1. BiBe2Cs2Sb (#8): ML-r2SCAN+rVV10 shifted to the HSE06 gap RI (long-wavelength limit) 2.63
2. MgSe (P42/mnm): ML-r2SCAN+rVV10 shifted to the HSE06 gap RI (long-wavelength limit) 2.04
3. AuK2BrF8 (#71): ML-r2SCAN shifted to the HSE06 gap RI (long-wavelength limit) 1.61
4. SiPdNbO6 (P42nm): ML-r2SCAN+U shifted to the HSE06 gap RI (long-wavelength limit) 2.68
5. ReCuCl4 (#164): ML-r2SCAN+rVV10 shifted to the HSE06 gap RI (long-wavelength limit) 2.46
6. Ca9Sr23O32 (#123): ML-r2SCAN shifted to the HSE06 gap RI (long-wavelength limit) 1.80
7. MnLi4Si2O7 (#9): ML-r2SCAN+U shifted to the HSE06 gap RI (long-wavelength limit) 1.63
8. RuGaCa2O6 (#82): ML-r2SCAN shifted to the HSE06 gap RI (long-wavelength limit) 2.34
9. ScCsS2 (#47): ML-r2SCAN shifted to the HSE06 gap RI (long-wavelength limit) 2.25
10. CaHgNiF6 (#102): ML-r2SCAN shifted to the HSE06 gap RI (long-wavelength limit) 1.560
11. BaCa3Cu2O6 (Cm): ML-r2SCAN shifted to the HSE06 gap RI (long-wavelength limit) 2.14
12. MoSnFrBr6 (#5): ML-r2SCAN+U+rVV10 shifted to the HSE06 gap RI (long-wavelength limit) 1.98